Estimated by a model fitted to DFT

estimated r2SCAN+rVV10 predicts that In(101) on AlF3(01−12) (rhombohedral trifluoride structure) (remark: this method failed a lab check: a work of adhesion's change between two substrates) has a work of separation W_sep of 0.3 J m⁻². estimated r2SCAN+rVV10 predicts that tetragonal MoO₂(101) on La₄Ti₃O₁₂(0001) (remark: this method failed a lab check: work of separation) has a work of separation W_sep of 1.3 J m⁻².